Calculated results with some random noise added

compound, space group, case, theory, remark, result
wurtzite GaN, P63mc, B on Ga's site next to interstitial Ga, approximate HSE06, -, energy of the +1/0 transition above the valence band top 3.07 eV
w-AlN, -, S in place of one N atom paired with a vacancy on the Al site, approximate HSE06, S_N–v_Al can rearrange into a lower defect; v_Al can rearrange into a lower defect, reaction energy gain for S_N(+1) + v_Al(0) → S_N–v_Al(+1) 2.5 eV